| formula | symmetry | functional | formation energy [eV per atom] |
|---|---|---|---|
| AgHF2 | Pnnm, No. 58 | ML-r2SCAN meta-GGA | -1.41 |
| Ga4Pd4Ca3 | I-43m, No. 217 | ML-r2SCAN meta-GGA | -0.74 |